These calculated values have been blurred a little, so none is exact

[approximate DFT-HSE06] monoclinic O2Zr, Si(Zr)–Ga(Zr) (remark: the host may rearrange around Ga_Zr–Si_Zr(+1)): binding energy (positive if they attract) (Ga_Zr(0) + Si_Zr(+1) → Ga_Zr–Si_Zr(+1)) = 0.95 eV
[approximate DFT-HSE06] bixbyite O3Sc2, V(O)–N(O) (remark: at or just beyond a band edge in HSE06): transition level above valence band (-1/-2) = 5.55 eV
[approximate DFT-r2SCAN] 3C-CSi, Mo(i) migration, 1+ charge state, unpaired electrons: 1: migration barrier (in all three dimensions) = 1.95 eV
[approximate DFT-HSE06] beta-N4Si3 [#176], Ti(Si)–Ge(Si): binding energy (positive if they attract) (between neutral defects) = -0.45 eV
[approximate DFT-r2SCAN] AlN (aluminum nitride), In(i) migration, 1+ charge state (remark: r2SCAN's barrier changed by +0.47 eV from the smaller supercell to the larger, so it may not be converged in the cell's size): migration barrier (within the (0 0 1) plane) = 0.65 eV
[approximate DFT-HSE06] InGaZnO4 (indium gallium zinc oxide) [#10], V(Ga)–Li(Zn), alloy in an ordered configuration (remark: Li_Zn–v_Ga(0) can rearrange into a lower defect; Li_Zn–v_Ga can rearrange into a lower defect; the host may rearrange around v_Ga(0); v_Ga can rearrange into a lower defect): binding energy (positive if they attract) (between neutral defects) = 1.34 eV
[approximate DFT-HSE06] low quartz (O2Si), Na(i)–C(Si) (remark: the host may rearrange around C_Si–Na_i(-1); the host may rearrange around C_Si–Na_i(-2); some electrons of C_Si–Na_i(-2) may be the host's own; C_Si–Na_i can rearrange into a lower defect): transition level below conduction band (-1/-2) = 0.5 eV
[approximate DFT-HSE06] ferroelectric orthorhombic HfO2, V(O)–N(O) (remark: a level of N_O–v_O may be missing): transition level above valence band (0/-1) = 4.6 eV
[approximate DFT-HSE06] BN [#216], H(i)–V(N) (remark: v_N–H_i can rearrange into a lower defect; v_N can rearrange into a lower defect): binding energy (positive if they attract) (v_N(+1) + H_i(0) → v_N–H_i(+1)) = 4.53 eV
[approximate DFT-HSE06] α-OSn, K(Sn)–F(O): binding energy (positive if they attract) (F_O(+1) + K_Sn(-1) → F_O–K_Sn(0)) = 0.18 eV
[approximate DFT-HSE06] GaN (gallium nitride), V(Ga)–Ge(Ga): binding energy (positive if they attract) (Ge_Ga(+1) + v_Ga(0) → Ge_Ga–v_Ga(+1)) = 0.02 eV
[approximate DFT-HSE06] bixbyite O3Y2, Si(Y)–Ca(Y): binding energy (positive if they attract) (between neutral defects) = 4.55 eV
[approximate DFT-HSE06] beta-Ga2O3, H(i)–Mg(Ga): transition level below conduction band (+1/0) = 3.25 eV
[approximate DFT-HSE06] MgO (magnesium oxide), N(O)–Ga(Mg): binding energy (positive if they attract) (Ga_Mg(+1) + N_O(0) → Ga_Mg–N_O(+1)) = 0.01 eV
[approximate DFT-HSE06] ZnO (zinc oxide), Si(Zn)–Ag(Zn): binding energy (positive if they attract) (between neutral defects) = 2.17 eV
[approximate DFT-r2SCAN] rhombohedral LiO3Ta, P(i) migration, 5+ charge state (remark: In r2SCAN a form with the displaced host atom further from the guest, or the host further rearranged, lies up to 1.1 eV below the lowest compact form; The lowest form's or the saddle's largest moves, in the smaller cell and then in HSE06, add up to over 0.8 Å, so HSE06's value is less sure): migration barrier (in all three dimensions) = 2.94 eV
[approximate DFT-HSE06] Si, Cr(i)–B(Si): transition level above valence band (+1/0) = -0.3 eV
[approximate DFT-HSE06] HfZrO4 (hafnium zirconium oxide) [#7], Y(Hf)–W(Hf), alloy in an ordered configuration: transition level above valence band (0/-1) = 3.81 eV
[approximate DFT-HSE06] alpha-Al2O3 [#167], V(Al)–C(Al): transition level above valence band (0/-1) = 1.44 eV
[approximate DFT-r2SCAN] orthorhombic F3Y, Hf(i) migration, 2+ charge state (remark: At the highest saddle the closed shell isn't the lowest electronic state): migration barrier (along [0 1 0]) = 1.02 eV
[approximate DFT-HSE06] zinc-blende GaP [F-43m], Cd on Ga's site next to Cd on Ga's site: binding energy (positive if they attract) (Cd_Ga(-1) + Cd_Ga(-1) → Cd_Ga–Cd_Ga(-2)) = -0.4 eV
[approximate DFT-HSE06] Cu2O (copper oxide) [#224], N(O) center: transition level above valence band (0/-1) = 0.46 eV
[approximate DFT-HSE06] CuAu-I ordered As2GaIn, V(As)–Si(In), alloy in an ordered configuration (remark: the host may rearrange around Si_In–v_As(0)): transition level above valence band (+2/0) = 0.42 eV
[approximate DFT-HSE06] zinc-blende InP [F-43m], N on P's site next to S on P's site: binding energy (positive if they attract) (Fermi level at mid-gap) = 0 eV
[approximate DFT-HSE06] zinc-blende GaAs [F-43m], In on Ga's site next to a vacancy of Ga (remark: In_Ga–v_Ga can rearrange into a lower defect; v_Ga can rearrange into a lower defect): binding energy (positive if they attract) (In_Ga(0) + v_Ga(-2) → In_Ga–v_Ga(-2)) = -0.09 eV
[approximate DFT-HSE06] cubic AsB [#216], Si(As)–C(As): binding energy (positive if they attract) (Fermi level at the conduction band's bottom) = -0.43 eV
[approximate DFT-HSE06] zinc-blende SiGe [F-43m], As on Si's site next to a vacancy of Si, an ordered alloy (remark: As_Si–v_Si(+1) can rearrange into a lower defect; at or just beyond a band edge in HSE06): transition level above valence band (+2/+1) = 0.23 eV
[approximate DFT-HSE06] rhombohedral AlLaO3, Hf(Al)–Ca(La): binding energy (positive if they attract) (Ca_La(-1) + Hf_Al(+1) → Ca_La–Hf_Al(0)) = 0.28 eV
[approximate DFT-r2SCAN] YOF [R-3m], Sb migration by the interstitial mechanism, rhombohedral, charge +5 (remark: r2SCAN's barrier changed by +0.55 eV from the smaller supercell to the larger, so it may not be converged in the cell's size; In r2SCAN a form with the displaced host atom further from the guest, or the host further rearranged, lies up to 0.5 eV below the lowest compact form; In r2SCAN the search met a form with two or more host atoms on other elements' sites, 2.2 eV under the path's top; The r2SCAN search in 96 sites also met a path whose top is at only about 1.3 eV; The lowest form's or the saddle's largest moves, in the smaller cell and then in HSE06, add up to over 0.8 Å, so HSE06's value is less sure): migration barrier (within the (0 0 1) plane) = 2.48 eV
[approximate DFT-HSE06] diamond (C), N(C)–Be(C): binding energy (positive if they attract) (between neutral defects) = 5.45 eV